{"compound": "tetragonal Sn(110) deposited on monoclinic Cu6Sn5(001)", "method": "ML-r²SCAN+rVV10", "remark": "this method failed a lab check", "work of separation per unit area [J/m²]": 1.53}
{"compound": "P4132 Ta3Al2C(110) on Immm Li2PdO2(011)", "method": "ML-r²SCAN+rVV10", "remark": "this method failed a lab check", "work of separation per unit area [J/m²]": 3.01}
{"compound": "P42/mnm TaO2(100) on I4/mcm TlInSe2(100), fit 4", "method": "ML-r²SCAN+rVV10", "remark": "this method failed a lab check", "work of separation per unit area [J/m²]": 0.64}
{"compound": "fcc Cu(100) deposited on low-BaSi2O5(100)", "method": "ML-r²SCAN+rVV10", "remark": "this method failed a lab check", "work of separation per unit area [J/m²]": 0.39}
{"compound": "Cmcm SnSe(010) on Fm-3m PbF2(111)", "method": "ML-r²SCAN+rVV10", "remark": "this method failed a lab check", "work of separation per unit area [J/m²]": 0.38}
{"compound": "P42/mnm MgF2(101) on R3m Sb2TeSe2(0001)", "method": "ML-r²SCAN+rVV10", "remark": "this method failed a lab check", "work of separation per unit area [J/m²]": 0.23}
{"compound": "body-centered cubic Ta(110) deposited on cubic MgSe2(110)", "method": "ML-r²SCAN+rVV10", "remark": "this method failed a lab check", "work of separation per unit area [J/m²]": 3.27}
{"compound": "hexagonal SrPd5(11-21) deposited on orthorhombic BaSiN2(010)", "method": "ML-r²SCAN+rVV10", "remark": "this method failed a lab check", "work of separation per unit area [J/m²]": 1.11}
{"compound": "C49 HfGe2(021) deposited on normal spinel MgIn2S4(100)", "method": "ML-r²SCAN+rVV10", "remark": "this method failed a lab check", "work of separation per unit area [J/m²]": 0.96}
{"compound": "orthorhombic GdAlO3(001) deposited on cubic HfW2(110)", "method": "ML-r²SCAN+rVV10", "remark": "this method failed a lab check", "work of separation per unit area [J/m²]": 2.96}
{"compound": "hexagonal CdSe(10-10) deposited on cubic NiAl(110)", "method": "ML-r²SCAN+rVV10", "remark": "this method failed a lab check", "work of separation per unit area [J/m²]": 1.11}
{"compound": "orthorhombic Rb2PtS2(011) deposited on trigonal SnSe2(0001)", "method": "ML-r²SCAN+rVV10", "remark": "this method failed a lab check", "work of separation per unit area [J/m²]": 0.47}
{"compound": "tetragonal Sn(100) deposited on orthorhombic Ag2GeO3(011)", "method": "ML-r²SCAN+rVV10", "remark": "this method failed a lab check", "work of separation per unit area [J/m²]": 1.51}
{"compound": "P212121 GeF2(101) on Fm-3m CaF2(111)", "method": "ML-r²SCAN+rVV10", "remark": "this method failed a lab check", "work of separation per unit area [J/m²]": 0.45}
{"compound": "trigonal Ge2As2Te5(0001) deposited on orthorhombic AgCuS(010)", "method": "ML-r²SCAN+rVV10", "remark": "this method failed a lab check", "work of separation per unit area [J/m²]": 0.33}
{"compound": "hexagonal VP(10-10) deposited on cubic BaZrO3(110), lattice match 2", "method": "ML-r²SCAN+rVV10", "remark": "this method failed a lab check", "work of separation per unit area [J/m²]": 1.21}
{"compound": "I4/mmm In(101) on Cmc21 HfGeTe4(010)", "method": "ML-r²SCAN+rVV10", "remark": "this method failed a lab check", "work of separation per unit area [J/m²]": 0.40}
{"compound": "Fm-3m Mg2Sn(111) on I-42d ZnGeP2(100)", "method": "ML-r²SCAN+rVV10", "remark": "this method failed a lab check", "work of separation per unit area [J/m²]": 0.91}
{"compound": "cubic PbSe(100) deposited on cubic HfO2(110)", "method": "ML-r²SCAN+rVV10", "remark": "this method failed a lab check", "work of separation per unit area [J/m²]": 0.79}
{"compound": "tetragonal ZrSiS(001) deposited on trigonal AlPO4(0001)", "method": "ML-r²SCAN+rVV10", "remark": "this method failed a lab check", "work of separation per unit area [J/m²]": 0.78}
{"compound": "trigonal Ta2C(10-10) deposited on orthorhombic Si2CN4(100)", "method": "ML-r²SCAN+rVV10", "remark": "this method failed a lab check", "work of separation per unit area [J/m²]": 2.95}
{"compound": "cubic ScS(100) deposited on TaN(11-20) [P-62m], lattice match 3", "method": "ML-r²SCAN+rVV10", "remark": "this method failed a lab check", "work of separation per unit area [J/m²]": 2.05}
{"compound": "tetragonal InGaAs2(001) [zincblende (100)] deposited on tetragonal BaMoO4(001)", "method": "ML-r²SCAN+rVV10", "remark": "this method failed a lab check", "work of separation per unit area [J/m²]": 0.66}
{"compound": "cubic ZrN(100) deposited on cubic AlP(110), lattice match 2", "method": "ML-r²SCAN+rVV10", "remark": "this method failed a lab check", "work of separation per unit area [J/m²]": 1.29}